According to ML-r2SCAN, RuGa on c-BN(001) has an energy per unit interface area of 4.45 J/m².
At the ML-r2SCAN+U+rVV10 level, monoclinic Rb₂MoI₂Br₄ [C2/m, #12] shows an effective mass of electrons of 2.32 m₀.
At the ML-r2SCAN level, tetragonal YSc₃B₂C₄ [I4/mmm, #139] shows an electrical resistivity at 300 K of 29.0 uOhm cm.
At the ML-r2SCAN+rVV10 with HSE06 band edges level, molybdenum diboride (01-12) (R-3m) deposited on gallium germanium telluride (0001) (R-3m) (remark: this method failed a lab check) shows an n-type barrier height of 0.31 eV.
At the ML-r2SCAN level, monoclinic K₄Fe₂O₅ [P2₁/c, #14] (remark: without LO-TO splitting) shows an ω_max(Γ) of 718 cm⁻¹.
According to ML-r2SCAN, cubic Mn₄Co₂Ag₃Pt₃ [Pm-3m, #221] has an ω_p of 4.64 eV.
At the ML-r2SCAN+U level, neutral V_O in hexagonal SrYO(BO₃) [P-62m, #189] (O-rich regime) shows an E_f of 6.36 eV.
According to ML-r2SCAN+rVV10, neutral V_S in tetragonal MgZnS₂ [I-42d, #122] (S-rich regime) has an E_f of 4.34 eV.
At the ML-r2SCAN+rVV10 with HSE06 band edges level, Ni_Cu in orthorhombic Cu₂SiPb₃Se₆ [Cmc2₁, #36] (remark: further charges may be stable) shows an E(−1/0) - E_VBM of 1.16 eV.
According to ML-r2SCAN+rVV10, rhombohedral Ge₃Sb₄Te₃(10-17) [R3m, #160] has a surface energy of 0.47 J/m².
At the ML-r2SCAN level, a (110)-oriented surface of tetragonal silver zinc tin sulfide (Ag₂ZnSnS₄) [I-4, #82] shows a surface energy of 0.54 J/m².
According to ML-r2SCAN, hexagonal LaYIn₄ [P6/mmm, #191] has an incompressibility of 57 GPa.
According to ML-r2SCAN+rVV10, amorphous arsenic-selenium-sulfur (24 at.% As, 21 at.% Se and 55 at.% S) (remark: a learned potential made the glass) has an energy of formation ΔE_f of 0.02 eV/atom.
At the ML-r2SCAN level, the (100) surface of Y2C2F [C2/c] shows a work function Φ of 2.98 eV.
At the ML-r2SCAN level, tetragonal Cs₂CaCdF₆ [I4/mmm, #139] shows a m_h* of 2.74 m₀.
According to ML-r2SCAN, hexagonal VPd(11-20) [P-6m2, #187] has a work function Φ of 4.26 eV.